These calculated values have been blurred a little, so none is exact

4H-SiC, S on C's site next to interstitial N
functional: approximate HSE06
remark: N_i can rearrange into a lower defect
binding energy (positive if they attract) (S_C(0) + N_i(-1) → S_C–N_i(-1)): 0.58 eV

monoclinic HfO2, nearest-neighbour configuration of the Ta-on-Hf substitution and Lu at a site normally held by Hf
functional: approximate HSE06
binding energy (positive if they attract) (Lu_Hf(-1) + Ta_Hf(+1) → Lu_Hf–Ta_Hf(0)): 0.4 eV